Estimated by a model fitted to DFT

film of tetragonal Mo2N(001) on hexagonal Sm(0001) by estimated r²SCAN+rVV10 → work of separation 3.26 J/m²